Predictions of a model fitted to DFT for known or invented materials (not calculations):

[ML-r2SCAN meta-GGA] Fr2RbSiF7 in Cmmm: hole mass parallel to the c-axis = 9.3 m_e
[ML-r²SCAN+U] RbCuCoF6 in Imma: hole mass parallel to the c-axis = 9.3 m_e
[ML-r²SCAN+rVV10] La3AuGeSe7 in P63: hole mass parallel to the c-axis = 2.21 m_e
[ML-r²SCAN+rVV10] Rb16Zn7NiSn8Te28S4 in C2/c: hole mass parallel to the c-axis = 4.1 m_e
[ML-r²SCAN+rVV10] MgCd2S3 in Imm2: hole mass parallel to the c-axis = 1.23 m_e
[ML-r²SCAN+rVV10] KAgGa2Cl8 in R-3: hole mass parallel to the c-axis = 11.4 m_e
[ML-r2SCAN meta-GGA] InP5O14 in Pmna: hole mass parallel to the c-axis = 10.4 m_e
[ML-r²SCAN+U] Fe2SeO6 in P42/mnm: hole mass parallel to the c-axis = 2.43 m_e
[ML-r2SCAN meta-GGA] CaSnP2 in I-42d: hole mass parallel to the c-axis = 0.275 m_e
[ML-r2SCAN meta-GGA] K5Fe8S10 in I4/m: hole mass parallel to the c-axis = 6.4 m_e
[ML-r²SCAN+U] AlVMoO6 in P42nm: hole mass parallel to the c-axis = 12.8 m_e
[ML-r2SCAN meta-GGA] SrMgTi2O6 in Pmc21: hole mass parallel to the c-axis = 3.6 m_e
[ML-r²SCAN+rVV10] Fr2HgClBr3 in I-4m2: hole mass parallel to the c-axis = 1.44 m_e
[ML-r²SCAN+U] BZrNbO6 in P42nm: hole mass parallel to the c-axis = 2.44 m_e
[ML-r2SCAN meta-GGA] CdWS4 in Cmcm: hole mass parallel to the c-axis = 1.73 m_e
[ML-r²SCAN+U] MnFe2MoO8 in Cmmm: hole mass parallel to the c-axis = 1.98 m_e
[ML-r²SCAN+U] MgFe(PO4)(OH) in P212121: hole mass parallel to the c-axis = 28.3 m_e
[ML-r²SCAN+rVV10] Ag2SnTeO2 in Cmc21: hole mass parallel to the c-axis = 1.56 m_e
[ML-r2SCAN meta-GGA] lithium metagermanate in Cmc21: hole mass parallel to the c-axis = 3.2 m_e
[ML-r²SCAN+rVV10] Na5Se2Br in I4/mcm: hole mass parallel to the c-axis = 4.3 m_e
[ML-r²SCAN+U] NaMgSiCuO6 in P312: hole mass parallel to the c-axis = 8.6 m_e
[ML-r²SCAN+rVV10] In3GeBr5 in P212121: hole mass parallel to the c-axis = 1.57 m_e
[ML-r²SCAN+rVV10] ordered Mg0.5Zn0.5S in Pmn21: hole mass parallel to the c-axis = 1.82 m_e
[ML-r2SCAN meta-GGA] Sr3La4O9 in Ccc2: hole mass parallel to the c-axis = 5.0 m_e
[ML-r²SCAN+U] K4MnCl6 in R-3c: hole mass parallel to the c-axis = 10.5 m_e
[ML-r²SCAN+rVV10] RbMg2InSe4 in Cm: hole mass parallel to the c-axis = 3.2 m_e
[ML-r2SCAN meta-GGA] Cs2PbGe3O9 in P63/m: hole mass parallel to the c-axis = 2.01 m_e
[ML-r2SCAN meta-GGA] Cs4Sr4OCl10 in C2/c: hole mass parallel to the c-axis = 15.4 m_e
[ML-r²SCAN+U] K8Fe3O8 in C2/m: hole mass parallel to the c-axis = 13.9 m_e
[ML-r2SCAN meta-GGA] RbLa2Ti2TaO10 in P4mm: hole mass parallel to the c-axis = 19.2 m_e
[ML-r²SCAN+U] CuAlVO4 in Imma: hole mass parallel to the c-axis = 3.7 m_e
[ML-r2SCAN meta-GGA] NaHgSBr in Pbam: hole mass parallel to the c-axis = 1.94 m_e